Estimates for ideal, clean interfaces

- P-43m Cu3TaS4(100) on Pnma CaTiO3(010): estimated r2SCAN+rVV10 work of separation 1.1 J/m²
- trigonal Sc2C (10-10) on top of orthorhombic PtSi (011): estimated r2SCAN+rVV10 work of separation 3.6 J/m²
- Nb(110) on Ta2O5(110) (B-type pentoxide structure): estimated r2SCAN+rVV10 (remark: this method failed a lab check: a work of adhesion's change between two substrates) work of separation 2 J/m²
- cubic CaTe (100) on top of cubic MgTe2 (100): estimated r2SCAN+rVV10 work of separation 0.3 J/m²